Surrogate-model predictions for materials that may not exist (not first-principles results):

Calculations on the (001) surface of WTe4Cl6 in C2/c with ML-r²SCAN+rVV10 yield a specific surface energy of 0.15 J m-2.

With ML-r²SCAN+rVV10, we obtain for a Na2YNpSe4(100) slab in #10 a specific surface energy of 0.62 J m-2.

With ML-r²SCAN+rVV10, we obtain for a Li3Y4AgSe8(10-17) slab in #166 a specific surface energy of 0.60 J m-2.

Calculations on a Bi3O2(001) slab in #2 with ML-r²SCAN+rVV10 yield a specific surface energy of 0.32 J m-2.

Calculations on a CuCd2SrSe4(001) slab in #121 with ML-r²SCAN+rVV10 yield a specific surface energy of 0.53 J m-2.

With ML-DFT (r2SCAN), we obtain for a Zn8InSn7Sb16(101) slab in #82 a specific surface energy of 0.54 J m-2.

Calculations on a Zn3V2Se8(0001) slab in #166 with ML-DFT (r2SCAN) yield a specific surface energy of 0.08 J m-2.

With ML-DFT (r2SCAN), we obtain for a Hf2VN2(311) slab in #12 a specific surface energy of 1.84 J m-2.

Calculations on a Hf4CuGa7Y4(121) slab in #71 with ML-DFT (r2SCAN) yield a specific surface energy of 1.50 J m-2.

Calculations on a ScAuAg2(21-31) slab in #146 with ML-r²SCAN+rVV10 yield a specific surface energy of 1.47 J m-2.

Calculations on a Bi2As2O5S(001) slab in #2 with ML-r²SCAN+D4 yield a specific surface energy of 0.23 J m-2.

Calculations on a EuFe5(21-30) slab in #191 with ML-DFT (r2SCAN) yield a specific surface energy of 1.75 J m-2.

Calculations on a GeTaO4(110) slab in #123 with ML-DFT (r2SCAN) yield a specific surface energy of 0.45 J m-2.

Calculations on a Cr4Se3S2(101) slab in #12 with ML-DFT (r2SCAN) yield a specific surface energy of 0.53 J m-2.

With ML-DFT (r2SCAN), we obtain for a silica(10-11) slab in #146 a specific surface energy of 1.58 J m-2.

With ML-DFT (r2SCAN), we obtain for a LaAg8Ga4(110) slab in #139 a specific surface energy of 0.97 J m-2.